According to ML-r2SCAN+rVV10 with HSE06 band edges, the OsP2(101) (Pnnm)/CdS(11-20) (P63mc) interface has a valence offset (film less substrate) of 1.22 eV. According to ML-r2SCAN+rVV10 with HSE06 band edges, the TlInTe2(110) (I4/mcm)/AlInP2(112) (P-4m2) [zincblende (110)] interface has a valence offset (film less substrate) of 0.61 eV. According to ML-r2SCAN+rVV10 with HSE06 band edges, the SrZnO2(001) (Pnma)/Ge(110) (Fd-3m) interface, coincidence cell 2 has a valence offset (film less substrate) of -3.37 eV. According to ML-r2SCAN+rVV10 with HSE06 band edges, F-43m GaP(100) on P63mc CdSe(11-20) has a valence offset (film less substrate) of 0.43 eV. At the ML-r2SCAN+rVV10 with HSE06 band edges level, the InVO4(010) (Cmcm)/MoTe2(0001) (P63/mmc) interface, coincidence cell 2 shows a valence offset (film less substrate) of -3.88 eV. According to ML-r2SCAN+rVV10 with HSE06 band edges, Fd-3m C(111) on R-3m Sr3V2O8(0001) has a valence offset (film less substrate) of 0.36 eV. At the ML-r2SCAN+rVV10 with HSE06 band edges level, Fm-3m CdF2(111) on P212121 KAs(010) shows a valence offset (film less substrate) of -5.08 eV. According to ML-r2SCAN+rVV10 with HSE06 band edges, the Rh2S3(001) (Pbcn)/BiO2(100) (C2/c) interface has a valence offset (film less substrate) of 0.97 eV. According to ML-r2SCAN+rVV10 with HSE06 band edges, the SrTe(100) (Fm-3m)/Y2SiO5(10-1) (C2/c) interface has a valence offset (film less substrate) of 3.32 eV. At the ML-r2SCAN+rVV10 with HSE06 band edges level, Pnma NdScO3(101) on P4/nmm LaOF(001) (remark: 4f levels left out) shows a valence offset (film less substrate) of -0.01 eV. According to ML-r2SCAN+rVV10 with HSE06 band edges, the Cu3NbSe4(100) (P-43m)/ScN(100) (Fm-3m) interface has a valence offset (film less substrate) of -1.01 eV. At the ML-r2SCAN+rVV10 with HSE06 band edges level, Fm-3m SrF2(110) on P43212 ZnP2(001) shows a valence offset (film less substrate) of -4.86 eV. According to ML-r2SCAN+rVV10 with HSE06 band edges, the Li2Te(111) (Fm-3m)/Sr3V2O8(0001) (R-3m) interface has a valence offset (film less substrate) of 2.97 eV. According to ML-r2SCAN+rVV10 with HSE06 band edges, the BN(110) (F-43m)/GaSb(100) (F-43m) interface has a valence offset (film less substrate) of -3.49 eV. At the ML-r2SCAN+rVV10 with HSE06 band edges level, the LaYO3(100) (Pnma)/TiO2(110) (P42/mnm) interface, coincidence cell 2 shows a valence offset (film less substrate) of -0.24 eV. At the ML-r2SCAN+rVV10 with HSE06 band edges level, the Bi4Si3O12(110) (I-43d)/AgScO2(01-12) (R-3m) interface shows a valence offset (film less substrate) of -0.97 eV. At the ML-r2SCAN+rVV10 with HSE06 band edges level, C2/c SnNb2O6(100) on Cmc21 K2S3(010) shows a valence offset (film less substrate) of -0.52 eV. At the ML-r2SCAN+rVV10 with HSE06 band edges level, Fm-3m MgS(100) on R-3m NaRhO2(10-14) shows a valence offset (film less substrate) of -0.64 eV. At the ML-r2SCAN+rVV10 with HSE06 band edges level, F-43m AlP(100) on R-3 BaSnF6(10-10) shows a valence offset (film less substrate) of 5.88 eV. According to ML-r2SCAN+rVV10 with HSE06 band edges, the MnS(100) (Fm-3m)/Cu2CdSiSe4(110) (Pmn21) interface, coincidence cell 2 has a valence offset (film less substrate) of -0.05 eV. At the ML-r2SCAN+rVV10 with HSE06 band edges level, the ScN(100) (Fm-3m)/ZnTe(110) (F-43m) interface shows a valence offset (film less substrate) of -0.09 eV. According to ML-r2SCAN+rVV10 with HSE06 band edges, the Sb2Se3(100) (Pnma)/Bi2O2Se(112) (I4/mmm) interface has a valence offset (film less substrate) of -0.10 eV. At the ML-r2SCAN+rVV10 with HSE06 band edges level, the GeSb2Te4(0001) (R-3m)/SrTiO3(100) (Pm-3m) interface shows a valence offset (film less substrate) of 1.99 eV. According to ML-r2SCAN+rVV10 with HSE06 band edges, the Li2Se(110) (Fm-3m)/BaSnO3(100) (Pm-3m) interface has a valence offset (film less substrate) of 2.07 eV. At the ML-r2SCAN+rVV10 with HSE06 band edges level, the CuI(11-20) (P63mc)/ZrGeO4(001) (I41/a) interface shows a valence offset (film less substrate) of 3.69 eV. According to ML-r2SCAN+rVV10 with HSE06 band edges, Fm-3m KBr(100) on P42/nmc HfO2(001), fit 3 has a valence offset (film less substrate) of 1.53 eV. At the ML-r2SCAN+rVV10 with HSE06 band edges level, the MgF2(100) (P42/mnm)/KHgF3(110) (Pm-3m) interface shows a valence offset (film less substrate) of -2.87 eV. At the ML-r2SCAN+rVV10 with HSE06 band edges level, the BaMg2P2(0001) (P-3m1)/MnS(100) (Fm-3m) interface shows a valence offset (film less substrate) of 0.07 eV. At the ML-r2SCAN+rVV10 with HSE06 band edges level, the CdSe(110) (F-43m)/CaPdF6(01-12) (R-3) interface shows a valence offset (film less substrate) of 3.40 eV. At the ML-r2SCAN+rVV10 with HSE06 band edges level, the CdS(110) (F-43m)/MgAl2Se4(0001) (R-3m) interface shows a valence offset (film less substrate) of -0.99 eV. According to ML-r2SCAN+rVV10 with HSE06 band edges, the BaO(100) (Fm-3m)/Na2Te(110) (Fm-3m) interface, coincidence cell 3 has a valence offset (film less substrate) of -0.41 eV. According to ML-r2SCAN+rVV10 with HSE06 band edges, Fm-3m NaH(100) on I-42m Cu2CdSiTe4(001) has a valence offset (film less substrate) of -1.55 eV.